Estimates, from a fitted model

The ML-estimated highest zone-centre phonon frequency shown by HoSb12Os4 is 241 cm⁻¹. Right, the ML-estimated highest zone-centre phonon frequency of InZnO3 is 671 cm⁻¹.